# Neural-network predictions for known or invented materials (not first-principles results)

formula; symmetry; theory; remark; result
crystalline CdW/amorphous HfSiO4; -; ML-r2SCAN meta-GGA; a learned potential made the glass; rigid work of separation 1.10 J/m2
(110)-oriented RbAlS3 surface; P21/c, no. 14; ML-r2SCAN meta-GGA; -; ionization energy 4.58 eV